compound  theory  remark  density (d) [g/cm³]
non-crystalline Sb62Se38  ML-r2SCAN+rVV10  a learned potential made the glass  5.69
non-crystalline Hf0.87Mg0.13O0.916N0.636  ML-r2SCAN+rVV10  a learned potential made the glass  9.39
amorphous Ta78Zr22 oxide  ML-r2SCAN+rVV10  a learned potential made the glass  7.21
non-crystalline Ge17Si41Se42  ML-r2SCAN+rVV10  a learned potential made the glass  3.66
non-crystalline (ZnO)0.91(TiO2)0.09  ML-r2SCAN+rVV10  a learned potential made the glass  5.38
amorphous Ge13Se39Li48  ML-r2SCAN+rVV10  a learned potential made the glass  3.82
non-crystalline Si0.69Al0.31O0.208N1.091  ML-r2SCAN+rVV10  a learned potential made the glass  3.03
amorphous Ni76Al24 oxide  ML-r2SCAN+rVV10  a learned potential made the glass  4.92
amorphous Al25Se75  ML-r2SCAN+rVV10  a learned potential made the glass  3.97
non-crystalline 64.3SiO2·17Al2O3·18.7GeO2  ML-r2SCAN+rVV10  a learned potential made the glass  2.65
non-crystalline (In2O3)0.282(SnO2)0.385(ZnO)0.333  ML-r2SCAN+rVV10  a learned potential made the glass  6.56
amorphous W75Ti9Zn16  ML-r²SCAN  a learned potential made the glass  15.85
amorphous P13Ge11Te29Se47  ML-r2SCAN+rVV10  a learned potential made the glass  4.53
a-Co64Zr20Ni16  ML-r²SCAN  a learned potential made the glass  8.35
non-crystalline 70.2HfO2·14.7ZrO2·10.5TiO2·4.7Sc2O3  ML-r2SCAN+rVV10  a learned potential made the glass  8.00
a-Fe75W9B16  ML-r²SCAN  a learned potential made the glass  8.93
non-crystalline Ge17Si10As10S63  ML-r2SCAN+rVV10  a learned potential made the glass  2.58
non-crystalline 53.4Al2O3·16.1Li2O·30.5SrO  ML-r2SCAN+rVV10  a learned potential made the glass  3.20
non-crystalline 71.7SiO2·19.6MgO·8.7P2O5  ML-r2SCAN+rVV10  a learned potential made the glass  2.38
non-crystalline 74.2TiO2·25.8Al2O3  ML-r2SCAN+rVV10  a learned potential made the glass  3.67
non-crystalline (Ta2O5)0.923(TeO2)0.077  ML-r2SCAN+rVV10  a learned potential made the glass  7.41
non-crystalline (In2O3)0.538(ZnO)0.338(SnO2)0.123  ML-r2SCAN+rVV10  a learned potential made the glass  6.67
amorphous Nb48Ta47Hf5 oxide  ML-r2SCAN+rVV10  a learned potential made the glass  5.85
amorphous As28Fe72  ML-r2SCAN+rVV10  a learned potential made the glass  7.26
amorphous Ge36Sn23Ga10Te31  ML-r2SCAN+rVV10  a learned potential made the glass  5.68
non-crystalline 28.2Al2O3·47.4HfO2·24.4ZrO2  ML-r2SCAN+rVV10  a learned potential made the glass  6.35
amorphous Hf65Mn35 oxide  ML-r2SCAN+rVV10  a learned potential made the glass  7.49
non-crystalline Si0.72Mg0.28O0.688N0.688  ML-r2SCAN+rVV10  a learned potential made the glass  2.85
non-crystalline (La2O3)0.51(In2O3)0.49  ML-r2SCAN+rVV10  a learned potential made the glass  6.47
amorphous Al60Si26B14 oxynitride with 10% N  ML-r2SCAN+rVV10  a learned potential made the glass  2.78
non-crystalline 67Y2O3·11.6La2O3·21.4TiO2  ML-r2SCAN+rVV10  a learned potential made the glass  5.18
a-Zr41Ti41Ni10Ta8  ML-r²SCAN  a learned potential made the glass  6.72